Estimates, from a fitted model

# ML-estimated formation enthalpy [eV atom⁻¹]; ML-estimated volume per atom V₀ [Å^3]
PuBr4, -1.7 32.4
Na2Zn2U2CoO10, -2.5 12.42
AcI3, -1.9 40.7
Am2Fe9Si3Mo6, -0.24 14.08
U2SnH4O10, -2.2 12.60
Th2C3, -0.46 16.34
Cs2NaPuS6, -1.3 28.7
K2Th2S4O9, -2.4 17.24
Pu2Ge3, -0.65 20.8
PaI5, -1.0 43.4
Ho6UO12, -3.9 14.09
PuSi3, -0.48 16.90
FeThTi2 (Pm-3m), -0.12 19.07
K3PuSi2C9, -0.07 17.99
NpHo, -0.05 26.7
Pa2CuCl12, -1.8 28.2
PuGe, -0.74 23.1
Li4U2Ni2P2O15, -2.6 12.03
UTl3Ge5, -0.07 22.6
Ca3ThCl10, -2.6 26.3
ThTe6P2, -0.45 33.4
Pu3Al2, -0.39 23.4
Th0.82Ce0.18O2, -4.1 14.51
Th2Te3WS13, -0.8 25.4